Estimated by a model fitted to DFT

Formula  Method  Remark  Result
ZrRu(111) on top of LaRh(001)  ML-predicted r²SCAN+rVV10  -  work per unit area to separate the interface into two free surfaces 3.14 J/m^2
Cu2GeTe3(101) on top of CaMg2N2(0001)  ML-predicted r²SCAN+rVV10  this method failed a lab check: work of separation  work per unit area to separate the interface into two free surfaces 0.95 J/m^2
TiO(20-1) on top of MgPd(100)  ML-predicted r²SCAN+rVV10  -  work per unit area to separate the interface into two free surfaces 2.68 J/m^2
Ba2PCl(01-12) on top of trigonal SiO2(10-10)  ML-predicted r²SCAN+rVV10  -  work per unit area to separate the interface into two free surfaces 1.23 J/m^2
Ho(0001) on top of VIr3(110)  ML-predicted r²SCAN+rVV10  -  work per unit area to separate the interface into two free surfaces 4.96 J/m^2
Pm-3m ScPd3(111) on Pm-3m PrMg(111)  ML-predicted r²SCAN+rVV10  -  work per unit area to separate the interface into two free surfaces 2.92 J/m^2
Mo3Ge(111) on top of Mg(10-10)  ML-predicted r²SCAN+rVV10  -  work per unit area to separate the interface into two free surfaces 2.57 J/m^2
Re-terminated rhenium diboride-type ReB2(0001)/Re(0001) interface  ML-predicted r²SCAN+rVV10  this method has passed no lab check, and failed one on pairs that react  reversible work per unit area to separate the interface into two free surfaces 5.9 J/m^2
calcium hexaboride-type LaB6(111)/Cu(001) interface  ML-predicted r²SCAN+rVV10  this method has passed no lab check, and failed one on pairs that react  reversible work per unit area to separate the interface into two free surfaces 2.15 J/m^2
TiAlN2(001) [rock salt (100)] on top of Co2B(211)  ML-predicted r²SCAN+rVV10  -  work per unit area to separate the interface into two free surfaces 2.97 J/m^2
Pd(110) on top of wurtzite CuI(10-10)  ML-predicted r²SCAN+rVV10  this method failed a lab check: work of separation  work per unit area to separate the interface into two free surfaces 1.82 J/m^2
NaYS2(0001) on top of KNdTe2(0001)  ML-predicted r²SCAN+rVV10  -  work per unit area to separate the interface into two free surfaces 0.83 J/m^2
Sm2O2S(0001) on top of Ag3PS4(100)  ML-predicted r²SCAN+rVV10  -  work per unit area to separate the interface into two free surfaces 0.55 J/m^2
LaPd3(110) on top of SiO2(100) [P4_12_12]  ML-predicted r²SCAN+rVV10  this method failed a lab check: work of separation  work per unit area to separate the interface into two free surfaces 2.52 J/m^2
TiSi2(111) (C49 type)/Tl(0001) interface  ML-predicted r²SCAN+rVV10  this method has passed no lab check, and failed one on pairs that react  reversible work per unit area to separate the interface into two free surfaces 1.15 J/m^2
Pnna SnWO4(010) on P63mc AlN(11-20)  ML-predicted r²SCAN+rVV10  -  work per unit area to separate the interface into two free surfaces 1.05 J/m^2
Cu3Au(111) on ScN(001) (rock salt structure)  ML-predicted r²SCAN+rVV10  this method failed its lab check  reversible work per unit area to separate the interface into two free surfaces 1.45 J/m^2
ZrPtGe(001) on top of NbIr(110)  ML-predicted r²SCAN+rVV10  -  work per unit area to separate the interface into two free surfaces 4.08 J/m^2
Ti2GaC(0001) on top of KO(111)  ML-predicted r²SCAN+rVV10  this method failed a lab check: work of separation  work per unit area to separate the interface into two free surfaces 0.48 J/m^2
ZnCr2O4(100) on top of BaZnOS(010)  ML-predicted r²SCAN+rVV10  -  work per unit area to separate the interface into two free surfaces 1.13 J/m^2
NiAl(111) on top of ThNi2(10-11)  ML-predicted r²SCAN+rVV10  -  work per unit area to separate the interface into two free surfaces 3.42 J/m^2
KI(110) on top of Ag2BaSnSe4(001)  ML-predicted r²SCAN+rVV10  -  work per unit area to separate the interface into two free surfaces 0.36 J/m^2
Pd(111) on top of Cu3Al(001)  ML-predicted r²SCAN+rVV10  -  work per unit area to separate the interface into two free surfaces 3.87 J/m^2
Pd4Se(110) on top of Cu(111)  ML-predicted r²SCAN+rVV10  -  work per unit area to separate the interface into two free surfaces 3.26 J/m^2
P63/mmc Os(10-10) on Cmcm Pd3Te2(110)  ML-predicted r²SCAN+rVV10  -  work per unit area to separate the interface into two free surfaces 3.25 J/m^2
Ta2B(211) on top of SrO(100)  ML-predicted r²SCAN+rVV10  this method failed a lab check: work of separation  work per unit area to separate the interface into two free surfaces 1.42 J/m^2
ilmenite-type ZnTiO3(10−14)/Ni(111) interface  ML-predicted r²SCAN+rVV10  this method failed a lab check: a work of adhesion's change between two substrates  reversible work per unit area to separate the interface into two free surfaces 1.58 J/m^2
P4/mbm Nb3Si2(110) on Fm-3m Co2FeAl(110)  ML-predicted r²SCAN+rVV10  -  work per unit area to separate the interface into two free surfaces 4.2 J/m^2
Pm-3m MgAu(111) on Fd-3m LaNi2(111)  ML-predicted r²SCAN+rVV10  -  work per unit area to separate the interface into two free surfaces 2.25 J/m^2
TiAl(101) on ZrN(001) (rock salt structure)  ML-predicted r²SCAN+rVV10  this method has passed no lab check, and failed one on pairs that react  reversible work per unit area to separate the interface into two free surfaces 2.29 J/m^2
Cu(111) on ZnWO4(010) (wolframite structure)  ML-predicted r²SCAN+rVV10  this method failed a lab check: a work of adhesion's change between two substrates  reversible work per unit area to separate the interface into two free surfaces 0.75 J/m^2
TiSb2(112) on top of Ti3Se4(10-10)  ML-predicted r²SCAN+rVV10  -  work per unit area to separate the interface into two free surfaces 1.38 J/m^2